Estimated by a model fitted to DFT

With estimated HSE06 hybrid DFT, we obtain for a Mg–Zr defect pair (MgGa–ZrGa) in zinc-blende GaAs (F-43m) a binding energy E_b (neutral pair from neutral constituents, energy cost of separating the pair) of 1.65 eV.